Surrogate-model predictions

estimated HSE06 predicts that La on the Hf site next to a Li_i interstitial in HfO2 (space group Pca21) (remark: shallow levels aren't counted) has a E(+2/+1) − E_VBM of 0.48 eV. ML-estimated r2SCAN gives substitutional S on the Si sublattice diffusing with a Si vacancy [-1] in SiC (space group P63mc) (4H) a migration barrier of 4.39 eV.